Estimates, from a fitted model

# ML-estimated highest phonon frequency [cm⁻¹]; ML-estimated incompressibility [GPa]; ML-estimated thermal conductivity κ [W/(m K)]; ML-estimated Debye temperature [K]
PtN1.6As0.4 is 784 299 50 454
Ca2LiIO6 is 739 98 2.3 489
FeAsSe3 is 313 30.9 3.1 202
CrMnO6Pb2 (Fm-3m) is 760 76 1.4 274
Sr2CuW3O12 is 964 96 2.1 339
Eu2NbO6Y is 710 134 2.1 407
YSbO4 is 762 158 5.6 469
FeHf2YLi2F15 is 664 63 1.6 356